Rough figures, taken from calculations and perturbed at random

According to approximate HSE06, a pair made of silicon replacing hafnium and tantalum replacing hafnium in HfO₂ (Pca2₁) (remark: some electrons of Si_Hf–Ta_Hf(-6) may be the host's own; Si_Hf–Ta_Hf(-6) may not be converged; some electrons of Si_Hf–Ta_Hf(-7) may be the host's own; Si_Hf–Ta_Hf(-7) may not be converged; the host may rearrange around Si_Hf–Ta_Hf(-6)) has a transition level above valence band (-6/-7) of 6.07 eV.